AgInSe2 (101) [I-42d] grown on Si (100) [Fd-3m], lattice match 3; ML-r2SCAN+rVV10 with HSE06 band edges; VBO (AgInSe2 − Si): -0.4 eV
Ba2MgTeO6 in C2/m; ML-r2SCANh; electronic dielectric constant: 3.6
In0.3125Al0.6875As0.5625Sb0.4375/In0.1875Al0.0625Ga0.75Sb on GaSb(001); ML-HSE06+SOC (remark: this method failed a lab check); CBO (In0.1875Al0.0625Ga0.75Sb − In0.3125Al0.6875As0.5625Sb0.4375): -0.1 eV
Pmc21 InGaN2(100) [wurtzite (11-20)] on Pm-3m SrTiO3(110); ML-r2SCAN+rVV10 (remark: this method failed a lab check); interfacial work of separation: 1.5 J m⁻²
P63/mmc Ti(10-10) on P6222 NbSi2(0001); ML-r2SCAN+rVV10 (remark: this method failed a lab check); interfacial work of separation: 4.8 J m⁻²
amorphous Ge27Te58Se15; ML-r2SCAN with HSE06's shift (remark: a learned potential made the glass; this method failed a lab check); estimated optical gap E_opt from Tauc extrapolation: 0.7 eV
amorphous Si50Mo29Al21 oxide; ML-r²SCAN (remark: a learned potential made the glass); static dielectric constant: 5.8
Ta with S in solid solution (550 K); ML-r²SCAN; grain boundary segregation free energy: -2.3 eV